Estimated by a model fitted to DFT

quartz (silicon(IV) oxide) [P3221, No. 154], aluminum-hydrogen pair (Al_Si–H_i) / estimated HSE06 / E_bind (EF at midgap, positive means attraction): 1.68 eV
Si (elemental silicon), sulfur-fluorine pair (S_Si–F_i) / ML-HSE06 / E_bind ((S_Si–F_i)[+] formed from S_Si[0] + F_i[+], positive means attraction): 1.86 eV
4H-carborundum, chlorine-cobalt pair (Cl_C–Co_i) / estimated HSE06 / E_bind ((Cl_C–Co_i)[3+] formed from Cl_C[2+] + Co_i[+], positive means attraction): -0.52 eV
polar orthorhombic hafnium(IV) oxide [Pca21, No. 29], selenium-potassium pair (Se_O–K_i) / ML-predicted HSE06 / E_bind (neutral pair from neutral constituents, positive means attraction): 0.37 eV
theta-aluminum(III) oxide, barium-silicon pair (Ba_Al–Si_O) / ML-predicted HSE06 / E_bind ((Ba_Al–Si_O)[3−] formed from Ba_Al[−] + Si_O[2−], positive means attraction): -0.36 eV
anatase titanium(IV) oxide, vacancy-sodium pair (V_O–Na_i) / ML-estimated HSE06 / E_bind ((V_O–Na_i)[3+] formed from V_O[2+] + Na_i[+], positive means attraction): -0.14 eV
zinc-blende ZnSe [F-43m], B on Zn's site next to Cl on Se's site / ML-estimated HSE06 / E_bind (EF at the VBM, positive means attraction): -0.32 eV
wurtzite AlN [P63mc], O on N's site next to interstitial Fe / ML-predicted HSE06 / E_bind (neutral pair from neutral constituents, positive means attraction): 0.75 eV
beta-Ga2O3 [C2/m], F on O's site next to Mo on Ga's site / ML-estimated HSE06 / E_bind ((F_O–Mo_Ga)[3+] formed from F_O[+] + Mo_Ga[2+], positive means attraction): -0.94 eV
m-zirconium(IV) oxide, sodium-rhenium pair (Na_Zr–Re_Zr) / ML-estimated HSE06 / E_bind (EF at midgap, positive means attraction): 1.73 eV
HfSiO4 (hafnium(IV) silicate) [I41/amd, No. 141], carbon-sulfur pair (C_Si–S_O) / ML-HSE06 / E_bind ((C_Si–S_O)[0] formed from C_Si[0] + S_O[0], positive means attraction): 1.64 eV
bixbyite diindium trioxide, fluorine-iodine pair (F_O–I_O) / surrogate HSE06 / E_bind ((F_O–I_O)[2+] formed from F_O[+] + I_O[+], positive means attraction): -0.12 eV
hexagonal La2O3 [P-3m1], C on La's site next to a vacancy of La / ML-HSE06 / E_bind ((C_La–V_La)[+] formed from C_La[+] + V_La[0], positive means attraction): 0.88 eV
CuAu-I ordered GaInAs2 [P-4m2, No. 115], magnesium-zirconium pair (Mg_In–Zr_In), ordered alloy / ML-estimated HSE06 / E_bind (EF at midgap, positive means attraction): 0.25 eV
β-trisilicon tetranitride, carbon-zirconium pair (C_N–Zr_Si) / ML-HSE06 / E_bind ((C_N–Zr_Si)[2−] formed from C_N[−] + Zr_Si[−], positive means attraction): -1.01 eV
MgO [Fm-3m], Hf on Mg's site next to In on Mg's site / surrogate HSE06 / E_bind ((Hf_Mg–In_Mg)[−] formed from Hf_Mg[0] + In_Mg[0] + e⁻, positive means attraction): 0.69 eV